Estimates, from a fitted model

# ML-estimated phonon thermal conductivity [W/mK]; ML-estimated enthalpy of formation [eV per atom]; ML-estimated room-temperature thermal conductivity [W/(cm K)]; ML-estimated Young's modulus E [GPa]
barium indium antimonide Ba3InSb3 0.74, -1.02, 0.0077, 45
NbAs2Se 6.9, -0.60, 0.066, 170
aluminum telluride AlTe 4.77, -0.52, 0.079, 37
lanthanum oxide LaO2 6.2, -3.27, 0.060, 160
Ge5Bi2Te5Se3 0.70, -0.28, 0.0068, 40
SiHfSO3 10.5, -2.99, 0.061, 200
orthorhombic copper lead selenide Cu2PbSe2 (Pnma, orthorhombic) 0.76, -0.31, 0.0060, 51
trigonal samarium zinc antimonide SmZn2Sb2 (P-3m1, trigonal) 2.74, -0.57, 0.10, 67
strontium indium arsenide Sr5In2As6 1.25, -1.04, 0.012, 66
cubic lead barium selenide Pb0.5Ba0.5Se (Fm-3m, cubic) 1.03, -1.37, 0.008, 54
P2W2SeO8 6.4, -2.06, 0.062, 90
trigonal lithium cerium phosphide Li2CeP2 (P-3m1, trigonal) 3.74, -1.18, 0.043, 90
beryllium zinc arsenide Be2ZnAs2 6.8, -0.28, 0.072, 110
Yb-Pt-Pb compound YbPt2Pb 2.17, -0.76, 0.21, 100
CeBi12Fe4 1.00, -0.04, 0.013, 70
Ca2AgSbSe4 0.72, -1.17, 0.0065, 56